Machine-learning estimates, not calculations

| crystal | case | functional | binding energy (positive if they attract) (Fermi level at mid-gap) [eV] |
|---|---|---|---|
| bixbyite In2O3 | S occupying one O site adjacent to one Si atom in place of a host In atom | surrogate HSE06 | 0.49 |